# Properties predicted by machine learning for materials that may not exist (not calculations)

ML-r²SCAN+rVV10 run on purple plague (111) contact to germanium monosulfide monolayer finished: unrelaxed work of separation = 1.24 J/m²
ML-r²SCAN+rVV10 run on hafnium ditelluride contact to antimonene monolayer finished: unrelaxed work of separation = 0.22 J/m²
ML-r²SCAN+rVV10 run on monolayer h-BN on TiS2 finished: unrelaxed work of separation = 0.27 J/m²
ML-r²SCAN+rVV10 run on molybdenum(100) contact to antimonene monolayer finished: unrelaxed work of separation = 4.33 J/m²
ML-r²SCAN+rVV10 run on vanadium(110) contact to gallium(II) sulfide monolayer finished: unrelaxed work of separation = 4.53 J/m²
ML-r²SCAN+rVV10 run on cobalt disilicide (110) contact to bismuth oxychloride monolayer finished: unrelaxed work of separation = 0.27 J/m²
ML-r²SCAN+rVV10 run on monolayer ZrS3 on Pt3Sn(111) finished: unrelaxed work of separation = 0.86 J/m²
ML-r²SCAN+rVV10 run on tantalum diselenide contact to tin selenide monolayer finished: unrelaxed work of separation = 0.42 J/m²
ML-r²SCAN+rVV10 run on zirconium carbide (100) contact to zirconium nitride chloride monolayer finished: unrelaxed work of separation = 0.52 J/m²
ML-r²SCAN+rVV10 run on osmium(0001) contact to WSSe monolayer (Se side down) finished: unrelaxed work of separation = 1.15 J/m²
ML-r²SCAN+rVV10 run on monolayer BiOI on Pt3Sn(111) finished: unrelaxed work of separation = 0.38 J/m²
ML-r²SCAN+rVV10 run on zirconium silicon telluride contact to gallium selenide monolayer finished: unrelaxed work of separation = 0.25 J/m²